Machine-learning estimates, not calculations

{"formula": "polar orthorhombic HfO2", "case": "nearest-neighbor pair of Si on the O site and substitutional C on the Hf sublattice", "xc": "surrogate HSE06", "remark": "shallow levels aren't counted", "transition level above valence band (+6/+4) [eV]": 1.96}
{"formula": "SiC", "sg": "F-43m", "case": "Bi_C + V_C complex with charge +1, 3C", "xc": "ML-estimated HSE06", "migration energy [eV]": 7.03}
{"formula": "θ-Al2O3", "case": "Fe atom at an interstitial site in charge state +2", "xc": "ML-estimated HSE06", "kinetic barrier to long-range diffusion [eV]": 0.56}
{"formula": "tetragonal ZrO2", "case": "interstitial In atom in the +1 charge state", "xc": "ML-HSE06", "long-range migration barrier [eV]": 1.25}